Ga3Sn (Pmm2) by ML-r2SCAN -> cohesive energy 2.80 eV/atom
Ge₃S₂ (Fdd2) by ML-r²SCAN+rVV10 -> cohesive energy 3.80 eV/atom